Rough figures, taken from calculations and perturbed at random.

With approximate DFT-r2SCAN, the interfacial segregation energy relative to bulk Si0.5Ge0.5 for Bi_Ge or Bi_Si at the Si0.5Ge0.5/Si(110) interface (0.6·10¹⁴ at./cm²) (remark: the alloy is an ordered stand-in) is 0.05 eV.
Result for Na as an interstitial at the interface of GaP on Si(001) (1.69×10¹⁴ per cm²), approximate DFT-r2SCAN level, segregation energy from bulk Si: -0.02 eV.
For magnesium incorporated on aluminum, gallium or indium sites at the interface between In0.5Al0.5As and the In0.5Ga0.5As(001) substrate (1.44·10¹⁴ at./cm²), the approximate DFT-HSE06 interfacial segregation energy relative to bulk In0.5Ga0.5As is 0.02 eV.
The approximate DFT-HSE06 prediction for the segregation energy from bulk Ge of an interfacial Pb_Ge or Pb_Si defect in the Ge/Si(110) heterostructure (1.59·10¹⁴ at./cm²) is -0.06 eV.
The entry for the InAs/GaSb(001) heterojunction with an interfacial Te_Sb defect (1.33·10¹⁴ at./cm²) records the approximate DFT-HSE06 interfacial segregation energy relative to bulk GaSb as -0.2 eV.
